Surrogate-model predictions

compound, functional, interface separation energy [J m-2]
cubic LaMg2(110) on cubic LaMg(100), ML-estimated r2SCAN+rVV10, 1.5
tetragonal TiAl3(112) on orthorhombic Pd3B(001), ML-estimated r2SCAN+rVV10, 3.6